# ML estimates for materials that may not exist (not first-principles results)

ML-r²SCAN+D3 run on Se-As-Sb glass (25 at.% As and 15 at.% Sb, balance Se) (remark: a learned potential made the glass) finished: formation energy = -0.07 eV per atom
ML-DFT (r2SCAN) run on germanium strontium scandium oxide glass (Ge0.38Sr0.32Sc0.3O1.53) (remark: a learned potential made the glass) finished: formation energy = -2.92 eV per atom
ML-DFT (r2SCAN) run on amorphous Mg57Al36Ti7 oxide (remark: a learned potential made the glass) finished: formation energy = -2.96 eV per atom
ML-r²SCAN+D3 run on Se-As-Ta-Ge glass (33 at.% As, 14 at.% Ta and 11 at.% Ge, balance Se) (remark: a learned potential made the glass) finished: formation energy = -0.30 eV per atom
ML-DFT (r2SCAN) run on scandium yttrium silicon oxide glass (Sc0.48Y0.44Si0.08O1.54) (remark: a learned potential made the glass) finished: formation energy = -3.47 eV per atom
ML-r²SCAN+D3 run on Se-Ga-Ge glass (18 at.% Ga and 11 at.% Ge, balance Se) (remark: a learned potential made the glass) finished: formation energy = -0.29 eV per atom
ML-DFT (r2SCAN) run on amorphous Si53La41Sc6 oxynitride with 14% N (remark: a learned potential made the glass) finished: formation energy = -3.06 eV per atom
ML-r²SCAN+D3 run on Se-Ga-As-Ge-S glass (14 at.% Ga, 12 at.% As, 9 at.% Ge and 6 at.% S, balance Se) (remark: a learned potential made the glass) finished: formation energy = -0.26 eV per atom
ML-DFT (r2SCAN) run on AlLaSiON glass (18.3 at.% Al, 10.5 at.% La, 10.1 at.% Si, 56.2 at.% O and 4.9 at.% N) (remark: a learned potential made the glass) finished: formation energy = -3.09 eV per atom
ML-r²SCAN+D3 run on amorphous Sb35Ge16Si8Se41 (remark: a learned potential made the glass) finished: formation energy = -0.10 eV per atom
ML-r²SCAN+D3 run on Se-Sb-Te-As glass (25 at.% Sb, 21 at.% Te and 8 at.% As, balance Se) (remark: a learned potential made the glass) finished: formation energy = -0.06 eV per atom
ML-r²SCAN+D3 run on amorphous As9Ge5Se64S22 (remark: a learned potential made the glass) finished: formation energy = 0.02 eV per atom
ML-DFT (r2SCAN) run on silicon aluminum yttrium oxide glass (Si0.41Al0.39Y0.2O1.705) (remark: a learned potential made the glass) finished: formation energy = -3.18 eV per atom
ML-DFT (r2SCAN) run on SiAlON glass (22.5 at.% Si, 16.9 at.% Al, 41.2 at.% O and 19.4 at.% N) (remark: a learned potential made the glass) finished: formation energy = -2.32 eV per atom
ML-r²SCAN+D3 run on Te-Se-Ge glass (29 at.% Se and 14 at.% Ge, balance Te) (remark: a learned potential made the glass) finished: formation energy = 0.03 eV per atom
ML-DFT (r2SCAN) run on amorphous Mg65Al31Si4 oxide (remark: a learned potential made the glass) finished: formation energy = -2.91 eV per atom
ML-DFT (r2SCAN) run on amorphous Al oxynitride with 27% N (remark: a learned potential made the glass) finished: formation energy = -2.53 eV per atom
ML-DFT (r2SCAN) run on SiTaAlON glass (16.1 at.% Si, 13.6 at.% Ta, 6.1 at.% Al, 41.7 at.% O and 22.5 at.% N) (remark: a learned potential made the glass) finished: formation energy = -2.20 eV per atom
ML-r²SCAN+D3 run on Se-Te-Y glass (32 at.% Te and 14 at.% Y, balance Se) (remark: a learned potential made the glass) finished: formation energy = -0.30 eV per atom
ML-DFT (r2SCAN) run on amorphous Ta63Si37 oxynitride with 18% N (remark: a learned potential made the glass) finished: formation energy = -2.53 eV per atom
ML-DFT (r2SCAN) run on amorphous As79Sr21 oxynitride with 35% N (remark: a learned potential made the glass) finished: formation energy = -1.53 eV per atom
ML-r²SCAN+D3 run on Te-Ge-Sb glass (36 at.% Ge and 4 at.% Sb, balance Te) (remark: a learned potential made the glass) finished: formation energy = 0.05 eV per atom
ML-r²SCAN+D3 run on S-Si glass (46 at.% Si, balance S) (remark: a learned potential made the glass) finished: formation energy = -0.45 eV per atom
ML-DFT (r2SCAN) run on silicon lanthanum oxide glass (Si0.58La0.42O1.79) (remark: a learned potential made the glass) finished: formation energy = -3.29 eV per atom
ML-DFT (r2SCAN) run on strontium silicon oxide glass (Sr0.72Si0.28O1.28) (remark: a learned potential made the glass) finished: formation energy = -3.13 eV per atom
ML-DFT (r2SCAN) run on LaTiON glass (28.1 at.% La, 13.2 at.% Ti, 38.7 at.% O and 19.9 at.% N) (remark: a learned potential made the glass) finished: formation energy = -2.60 eV per atom
ML-DFT (r2SCAN) run on amorphous Si55Y39Ti6 oxide (remark: a learned potential made the glass) finished: formation energy = -3.28 eV per atom
ML-r²SCAN+D3 run on Se-Si-Sb glass (30 at.% Si and 19 at.% Sb, balance Se) (remark: a learned potential made the glass) finished: formation energy = -0.21 eV per atom
ML-r²SCAN+D3 run on amorphous Si30Ge32S21Se17 (remark: a learned potential made the glass) finished: formation energy = -0.16 eV per atom
ML-r²SCAN+D3 run on amorphous Te11Ge16Ga57S16 (remark: a learned potential made the glass) finished: formation energy = -0.28 eV per atom
ML-DFT (r2SCAN) run on amorphous Ti/Y-doped SiO₂ (9 cation % Ti and 8 cation % Y) (remark: a learned potential made the glass) finished: formation energy = -3.01 eV per atom
ML-r²SCAN+D3 run on As-Te-Se glass (39 at.% Te and 20 at.% Se, balance As) (remark: a learned potential made the glass) finished: formation energy = 0.08 eV per atom